ML estimates:

According to ML-HSE06 on a learned potential's paths, vanadium vacancy diffusion in BiVO₄ (space group Pnna, #52) (ion charge: 3, path: the easiest) has a migration energy barrier of 2.23 eV. According to ML-r2SCAN meta-GGA, RhBi₁₅Se₃₂ (space group R3m, #160) has an E_form of -0.29 eV/atom. At the ML-r2SCAN+rVV10 level, the Ce(001)/Pd₂Si(101̄1) (Fe2P type) interface (remark: this method failed a lab check) shows an interfacial work of separation of 2.98 J/m^2. According to ML-r2SCAN with HSE06 band edges, an Ac atom occupying a Sn lattice site in Sn(SeO₃)₂ (space group P2₁/c, #14) (in the growth limit that most favours this defect) (remark: further charges may be stable) has a formation energy (E_F = E_g/2) of 2.14 eV. At the ML model of a learned potential level, glassy As₄₂Se₃₉Si₁₉ shows a mass density ρ_m of 3.69 g/cm³. At the ML-r2SCAN with HSE06's shift level, glassy Li₂O-ZnO-Al₂O₃-La₂O₃ (40 mol% ZnO, 12 mol% Al₂O₃ and 4.8 mol% La₂O₃, balance Li₂O) (remark: a learned potential made the glass; this method failed a lab check) shows an estimated Tauc-plot optical bandgap of 4.00 eV. According to ML-r2SCAN+rVV10, Na₄GeAs₄·14H₂O (space group C2, #5) has an electron effective mass of 0.79 m_e. According to ML-r2SCAN with HSE06 band edges, YGa on top of BeTe(001) (remark: this method failed a lab check) has a barrier height Φ_Bn of 1.27 eV.